Surrogate-model predictions

## 4H-SiC, Te_{C}–Li_{i}
surrogate HSE results
E_b (positive means attraction) for Te_{C}⁰ + Li_{i}⁺¹ → (Te_{C}–Li_{i})⁺¹: 0.83 eV

## diamond-cubic Ge (Fd-3m), F on Ge's site next to S on Ge's site
ML-predicted HSE results
E_b (positive means attraction) for Fermi level in the middle of the gap: 2.34 eV

## wurtzite ZnO (P63mc), Na on Zn's site next to P on Zn's site
ML-estimated HSE results
E_b (positive means attraction) for Na_{Zn}⁻¹ + P_{Zn}⁺¹ → (Na_{Zn}–P_{Zn})⁰: 0.81 eV

## zinc-blende CdTe, As_{Cd}–In_{Cd}
ML-HSE results
E_b (positive means attraction) for neutral pair from neutral constituents: 0.82 eV

## α-quartz SiO2 (P3221, trigonal), V_{Si}–F_{i}
ML-estimated HSE results
E_b (positive means attraction) for V_{Si}⁻⁴ + F_{i}⁻¹ → (V_{Si}–F_{i})⁻⁵: -1.56 eV

## alpha-GaN, nitrogen monovacancy complexed with interstitial vanadium
ML-predicted HSE results
E_b (positive means attraction) for V_{N}⁺¹ + vanadium_{i}⁰ → (V_{N}–vanadium_{i})⁺¹: 2.1 eV

## diamond (C), V_{C}–N_{i}
estimated HSE results
E_b (positive means attraction) for V_{C}⁰ + N_{i}⁰ → (V_{C}–N_{i})⁰: 6.55 eV

## β-Si3N4, Hf_{Si}–Zr_{Si}
surrogate HSE results
E_b (positive means attraction) for Hf_{Si}⁰ + Zr_{Si}⁻¹ → (Hf_{Si}–Zr_{Si})⁻¹: 0.43 eV